Estimated by a model fitted to DFT

R-3m PtCoO2(0001) on R-3 CaMgC2O6(10-11)
functional: ML-estimated r2SCAN+rVV10
remark: this method failed a lab check: work of separation
work of separation: 1.19 J/m²

hexagonal Zn(0001)/cubic LaCd(100)
functional: ML-estimated r2SCAN+rVV10
work of separation: 2.14 J/m²

orthorhombic CaAg(010)/cubic HfO2(111)
functional: ML-estimated r2SCAN+rVV10
remark: this method failed a lab check: work of separation
work of separation: 1.02 J/m²

cubic MgAu(100)/trigonal SrMg2Bi2(10-11)
functional: ML-estimated r2SCAN+rVV10
remark: this method failed a lab check: work of separation
work of separation: 1.18 J/m²

cubic TmTl(111)/orthorhombic ZrGe2(010)
functional: ML-estimated r2SCAN+rVV10
work of separation: 2.41 J/m²

cubic LaRu2(111)/orthorhombic PbO(100)
functional: ML-estimated r2SCAN+rVV10
remark: this method failed a lab check: work of separation
work of separation: 0.95 J/m²

tetragonal SrTiN2(001)/monoclinic HfSe3(001)
functional: ML-estimated r2SCAN+rVV10
work of separation: 0.81 J/m²

hexagonal AlTi4N3(0001)/hexagonal Si3N4(10-10)
functional: ML-estimated r2SCAN+rVV10
remark: this method failed a lab check: work of separation
work of separation: 4.11 J/m²

hexagonal Hf5Ge3(10-10)/hexagonal Zr5Ge3(10-10)
functional: ML-estimated r2SCAN+rVV10
work of separation: 4.58 J/m²

cubic CaO(100)/rhombohedral RbHoO2(10-11)
functional: ML-estimated r2SCAN+rVV10
work of separation: 0.42 J/m²

Fm-3m KCl(100) on I-42m Cu2HgSiTe4(110)
functional: ML-estimated r2SCAN+rVV10
work of separation: 0.27 J/m²

hexagonal Zr5Ge3(10-10)/hexagonal TaSi2(10-10)
functional: ML-estimated r2SCAN+rVV10
work of separation: 4.03 J/m²

I4/mmm MoSi2(001) on Fm-3m NaCl(100)
functional: ML-estimated r2SCAN+rVV10
remark: this method failed a lab check: work of separation
work of separation: 0.36 J/m²

orthorhombic Cr3C(010)/hexagonal Ti3SiC2(0001)
functional: ML-estimated r2SCAN+rVV10
work of separation: 5.93 J/m²

orthorhombic YGe3(010)/rhombohedral Bi4Te3(10-11)
functional: ML-estimated r2SCAN+rVV10
remark: this method failed a lab check: work of separation
work of separation: 1.64 J/m²

tetragonal Cu2CdGeSe4(001)/rhombohedral CuAlO2(01-12)
functional: ML-estimated r2SCAN+rVV10
work of separation: 0.59 J/m²